# A fitted model's guesses for known or invented materials

With ML-r2SCAN+rVV10, we obtain for Ir$_2$N (P-3m1, trigonal) (remark: without LO-TO splitting) a highest optical phonon frequency at Γ of 520 1/cm.
Calculations on TiZnAg$_2$S$_4$ (I-4, tetragonal) with ML-r2SCAN+rVV10 (remark: without LO-TO splitting) yield a highest optical phonon frequency at Γ of 405 1/cm.
With ML-DFT (r2SCAN), we obtain for FrK4F5 (C2/m) (remark: without LO-TO splitting) a highest optical phonon frequency at Γ of 284 1/cm.
Calculations on RuSr$_6$O$_8$ (Fm-3m, cubic) with ML-PBEsol+U (remark: without LO-TO splitting) yield a highest optical phonon frequency at Γ of 516 1/cm.
With ML-DFT (r2SCAN), we obtain for Ga2SiO (I-42d) (remark: without LO-TO splitting) a highest optical phonon frequency at Γ of 485 1/cm.
With ML-r2SCAN+rVV10, we obtain for Ca$_2$K$_2$SbP (P4mm, tetragonal) (remark: without LO-TO splitting) a highest optical phonon frequency at Γ of 255 1/cm.
Calculations on ScAsO$_4$ (Cmcm, orthorhombic) with ML-DFT (r2SCAN) (remark: without LO-TO splitting) yield a highest optical phonon frequency at Γ of 932 1/cm.
With ML-B3LYP, we obtain for TaRhGaO$_6$ (C2/m, monoclinic) (remark: without LO-TO splitting) a highest optical phonon frequency at Γ of 824 1/cm.
With ML-r2SCAN+rVV10, we obtain for Ga$_2$S$_5$ (Cmc2$_1$, orthorhombic) (remark: without LO-TO splitting) a highest optical phonon frequency at Γ of 477 1/cm.
With ML-DFT (r2SCAN), we obtain for YLi$_3$Si$_6$B$_2$O$_{18}$ (C2, monoclinic) (remark: without LO-TO splitting) a highest optical phonon frequency at Γ of 1253 1/cm.
Calculations on CaNa$_4$P$_2$S$_8$ (Ibam, orthorhombic) with ML-r2SCAN+rVV10 (remark: without LO-TO splitting) yield a highest optical phonon frequency at Γ of 586 1/cm.
Calculations on Ni3ZrO5 (P3) with ML-r2SCAN+U (remark: without LO-TO splitting) yield a highest optical phonon frequency at Γ of 671 1/cm.
With ML-DFT (r2SCAN), we obtain for Li$_3$Ba$_8$N$_4$Cl$_{13}$ (P-1, triclinic) (remark: without LO-TO splitting) a highest optical phonon frequency at Γ of 1245 1/cm.
With ML-PBEsol+U, we obtain for SrNi2(PO4)2 (R-3) (remark: without LO-TO splitting) a highest optical phonon frequency at Γ of 1117 1/cm.
With ML-r2SCAN+rVV10, we obtain for Hg$_3$BaB$_2$I$_2$O$_{12}$ (Cc, monoclinic) (remark: without LO-TO splitting) a highest optical phonon frequency at Γ of 1183 1/cm.
Calculations on Ag2Zn(SeO4)2·4H2O (P21/c) with ML-DFT (r2SCAN) (remark: without LO-TO splitting) yield a highest optical phonon frequency at Γ of 3418 1/cm.